Estimates, from a fitted model

Each compound, then its ML-estimated static permittivity
Na3Ca12P7O7, 13.8
Ti0.85Mn0.15NiW0.028O3, 21.0
YTiAsO6, 17.2
NaH4CVO3, 5.4
Ca0.9La0.1MnO3 (Pnma), 36.5
Sr4TbYb3O10, 18.5
HfPb3F10, 38.0
Ba5Nb2P1.8As0.2O15, 14.3
Bi0.7Y0.3VO4, 31.3
EuTmO3, 19.1
Dy2CuO4, 16.5
ErBi2O4F (P4/mmm), 27.5
Ca0.61Ba0.39MnO3, 36.1
Rb2PdBr4, 4.96
PbInO(PO4) (C2/m), 19.2
Ba3PrNb3O12, 47.2
PbTi0.32Hf0.68O3 (P4mm), 206
Pb0.06Ba1.94YbNbCe0.018O6.04, 36.6
BeAs2H4O4, 5.3
CuI2, 7.9
V4SnO8, 17.8
TlAlS2 (I-42d), 24.6
Ba6Li2Gd2Nb6O25, 39.6
Rb0.75K2.25SbB0.059O4.089, 8.0